Estimated by a model fitted to DFT

β-N4Si3 (P6_3/m), Na–vacancy complex (Na_i–V_N) / estimated hybrid DFT (HSE06) / binding energy (positive if they attract) (v_N(+1) + Na_i(+1) → v_N–Na_i(+2)): -0.13 eV
monoclinic ZrO2 (P21/c), Al on Zr's site next to Ta on Zr's site / surrogate hybrid DFT (HSE06) / binding energy (positive if they attract) (Fermi level at the conduction band's bottom): 0.09 eV
A-La2O3, Si–Lu complex (Si_La–Lu_La) / ML-estimated hybrid DFT (HSE06) / binding energy (positive if they attract) (Lu_La(+1) + Si_La(+1) → Lu_La–Si_La(+2)): 0.36 eV
HfZrO4 (Pc), Ga on Hf's site next to Zn on Zr's site, an ordered alloy / ML-predicted hybrid DFT (HSE06) / binding energy (positive if they attract) (Ga_Hf(-1) + Zn_Zr(-2) → Ga_Hf–Zn_Zr(-3)): -0.04 eV
zinc-blende InP (F-43m), Si on In's site next to Ti on In's site / ML-estimated hybrid DFT (HSE06) / binding energy (positive if they attract) (between neutral defects): -0.02 eV
3C-SiC (F-43m), P on C's site next to a vacancy of C / ML-hybrid DFT (HSE06) / binding energy (positive if they attract) (P_C(+1) + v_C(+2) → P_C–v_C(+3)): -0.53 eV
Si, N–Fe complex (N_i–Fe_Si) / surrogate hybrid DFT (HSE06) / binding energy (positive if they attract) (Fermi level at the conduction band's bottom): 0.94 eV
alpha-Al2O3, Fe–Be complex (Fe_Al–Be_Al) / ML-hybrid DFT (HSE06) / binding energy (positive if they attract) (Be_Al(+1) + Fe_Al(+1) → Be_Al–Fe_Al(+2)): 0.25 eV
alpha-quartz O2Si (P3_221), N–Li complex (N_i–Li_i) / ML-predicted hybrid DFT (HSE06) / binding energy (positive if they attract) (Li_i(+1) + N_i(+2) → Li_i–N_i(+3)): -1.64 eV
bixbyite In2O3 (Ia-3), vacancy–C complex (V_O–C_In) / ML-estimated hybrid DFT (HSE06) / binding energy (positive if they attract) (C_In(+1) + v_O(+1) + e⁻ → C_In–v_O(+1)): 1.24 eV
zinc-blende BN, Na–C complex (Na_B–C_B) / ML-estimated hybrid DFT (HSE06) / binding energy (positive if they attract) (Fermi level at the conduction band's bottom): 0.71 eV
OZn, Si–C complex (Si_Zn–C_Zn) / ML-hybrid DFT (HSE06) / binding energy (positive if they attract) (C_Zn(0) + Si_Zn(+2) + e⁻ → C_Zn–Si_Zn(+1)): 0.89 eV